AlPO<sub>4</sub>(0001) with a Re(0001) overlayer by ML-r2SCAN+rVV10 with HSE06 band edges (remark: this method failed a lab check) => electron barrier 2.97 eV
La<sub>2</sub>O<sub>2</sub>S(0001) with a CoSi(110) overlayer by ML-r2SCAN+rVV10 with HSE06 band edges (remark: this method failed a lab check) => electron barrier 1.41 eV
Bi<sub>2</sub>SiO<sub>5</sub>(110) with a LaZn(110) overlayer by ML-r2SCAN+rVV10 with HSE06 band edges (remark: this method failed a lab check) => electron barrier 0.35 eV
Pbcn W2C(010) on Amm2 BaTiO3(010) by ML-r2SCAN+rVV10 with HSE06 band edges (remark: this method failed a lab check) => electron barrier 0.19 eV
Ba<sub>2</sub>ZnBi<sub>2</sub>(010) with a Bi<sub>2</sub>Ru<sub>2</sub>O<sub>7</sub>(100) overlayer by ML-r2SCAN+rVV10 with HSE06 band edges (remark: this method failed a lab check) => electron barrier 0.38 eV
La<sub>2</sub>Pd<sub>2</sub>O<sub>5</sub>(100) with a CoGe(001) overlayer, fit 2 by ML-r2SCAN+rVV10 with HSE06 band edges (remark: this method failed a lab check) => electron barrier 0.79 eV
Fm-3m TaC(100) on C2/m BaBiO3(10-1) by ML-r2SCAN+rVV10 with HSE06 band edges (remark: this method failed a lab check) => electron barrier -0.12 eV
Pm-3m TiIr3(110) on I-42m Zr3GeO8(001) by ML-r2SCAN+rVV10 with HSE06 band edges (remark: this method failed a lab check) => electron barrier 1.83 eV
ZnSiAs<sub>2</sub>(101) with a TiSe(10-10) overlayer by ML-r2SCAN+rVV10 with HSE06 band edges (remark: this method failed a lab check) => electron barrier 1.09 eV
Si(111) with a Pd(111) overlayer, fit 3 by ML-r2SCAN+rVV10 with HSE06 band edges (remark: this method failed a lab check) => electron barrier 0.64 eV
Pm-3m TmIn3(110) on P21/m V2O5(001) by ML-r2SCAN+rVV10 with HSE06 band edges (remark: this method failed a lab check; 4f levels left out) => electron barrier 0.19 eV
TiO<sub>2</sub>(112) [I4<sub>1</sub>/amd] with a Ta<sub>3</sub>S<sub>2</sub>(010) overlayer by ML-r2SCAN+rVV10 with HSE06 band edges (remark: this method failed a lab check) => electron barrier 0.34 eV
Ga<sub>7</sub>Te<sub>10</sub>(01-12) with an YB<sub>2</sub>(10-10) overlayer by ML-r2SCAN+rVV10 with HSE06 band edges (remark: this method failed a lab check) => electron barrier 0.90 eV
Na<sub>3</sub>AgO<sub>2</sub>(110) with a NiB(111) overlayer by ML-r2SCAN+rVV10 with HSE06 band edges (remark: this method failed a lab check) => electron barrier 1.13 eV
P4/mmm Sr2Nb5O9(001) on F-43m ScAuSn(110) by ML-r2SCAN+rVV10 with HSE06 band edges (remark: this method failed a lab check) => electron barrier 0.33 eV
Mg<sub>4</sub>Ta<sub>2</sub>O<sub>9</sub>(0001) with an Au(110) overlayer by ML-r2SCAN+rVV10 with HSE06 band edges (remark: this method failed a lab check) => electron barrier 3.20 eV
Pm-3m TiIr3(110) on Pm-3m SrTiO3(100) by ML-r2SCAN+rVV10 with HSE06 band edges (remark: this method failed a lab check) => electron barrier 0.46 eV
CdTe(110) with a LiTl(110) overlayer by ML-r2SCAN+rVV10 with HSE06 band edges (remark: this method failed a lab check) => electron barrier 0.17 eV
MgGeAs<sub>2</sub>(001) with a Ta<sub>2</sub>Ni(110) overlayer, fit 2 by ML-r2SCAN+rVV10 with HSE06 band edges (remark: this method failed a lab check) => electron barrier 0.87 eV
trigonal La<sub>2</sub>O<sub>3</sub>(0001) with a ZrMo<sub>2</sub>(100) overlayer by ML-r2SCAN+rVV10 with HSE06 band edges (remark: this method failed a lab check) => electron barrier 1.38 eV
Nb<sub>2</sub>O<sub>5</sub>(100) with a Co<sub>2</sub>MnSi(211) overlayer by ML-r2SCAN+rVV10 with HSE06 band edges (remark: this method failed a lab check) => electron barrier 0.45 eV
tetragonal GeO<sub>2</sub>(100) with a Gd<sub>2</sub>BiO<sub>2</sub>(001) overlayer by ML-r2SCAN+rVV10 with HSE06 band edges (remark: this method failed a lab check; 4f levels left out) => electron barrier -0.18 eV
Fe<sub>2</sub>O<sub>3</sub>(0001) with a CuAl(11-2) overlayer by ML-r2SCAN+rVV10 with HSE06 band edges (remark: this method failed a lab check) => electron barrier 0.95 eV
cubic HfO<sub>2</sub>(110) with a TaIr<sub>3</sub>(111) overlayer by ML-r2SCAN+rVV10 with HSE06 band edges (remark: this method failed a lab check) => electron barrier 1.94 eV